Machine-learning estimates, not calculations

| compound | method | remark | W_sep [J m⁻²] |
|---|---|---|---|
| Fd-3m HfMo2(110)/Fm-3m Pt(110) interface | surrogate r2SCAN+rVV10 | - | 5.76 |
| F-43m AgI(111)B/Fm-3m ZrO2(111) interface | surrogate r2SCAN+rVV10 | - | 0.25 |
| P63/mmc PtSb(10-11) on Pm-3m Ti3InN(100) | surrogate r2SCAN+rVV10 | - | 3.5 |
| I41md NbP(001)/Fd-3m TiW(100) [bcc (100)] interface | surrogate r2SCAN+rVV10 | - | 4.34 |
| Fm-3m Co(110)/P63/mmc Lu(10-11) interface | surrogate r2SCAN+rVV10 | - | 4 |
| Fd-3m LaRu2(100)/Fm-3m La(111) interface | surrogate r2SCAN+rVV10 | - | 3.02 |
| C2/m NbAs2(10-1)/R3m InSe(0001) interface | surrogate r2SCAN+rVV10 | this method failed a lab check: work of separation | 0.27 |
| Pm-3m CsAu(110)/I-42m Cu2ZnSiTe4(110) interface | surrogate r2SCAN+rVV10 | - | 0.75 |
| Fm-3m Li2S(110) on R-3m BaSiF6(11-20) | surrogate r2SCAN+rVV10 | - | 0.38 |
| P63/mmc RhTe(10-10)/P-43m Cu3TaTe4(110) interface | surrogate r2SCAN+rVV10 | this method failed a lab check: work of separation | 0.71 |
| Fm-3m Rb2Se(110)/Pnma YScO3(100) interface | surrogate r2SCAN+rVV10 | - | 0.98 |
| Zn(0001)–MgWO4(010) interface | surrogate r2SCAN+rVV10 | this method failed a lab check: a work of adhesion's change between two substrates | 0.36 |